Approximate values from a learned model (not calculations):

With ML-r2SCAN+rVV10, we obtain for Ba$_6$Sr$_9$H$_{20}$S$_{25}$ (P2$_1$/m, No. 11) a B$_0$ of 33.8 GPa. Calculations on Mo8Ga4C3N (R3m) with ML-r2SCAN yield a B$_0$ of 227 GPa. With ML-r2SCAN, we obtain for Ca$_6$OSe$_2$F$_6$ (R3m, No. 160) a B$_0$ of 71 GPa. Calculations on Ba$_3$AlN$_3$ (barium aluminum nitride) (P2$_1$/c, No. 14) with ML-r2SCAN yield a B$_0$ of 63 GPa.